These calculated values have been blurred a little, so none is exact

{"formula": "4H-SiC", "sg": "P63mc", "case": "Ge on Si's site next to Ti on Si's site", "xc": "approximate hybrid DFT (HSE06)", "association energy (> 0 is attractive) for neutral defects [eV]": -0.21}
{"formula": "baddeleyite-type hafnium oxide", "case": "zirconium–fluorine defect pair (Zr_Hf–F_O)", "xc": "approximate hybrid DFT (HSE06)", "association energy (> 0 is attractive) for (F_O-Zr_Hf)⁰ formed from F_O⁰ + Zr_Hf⁰ [eV]": 0.35}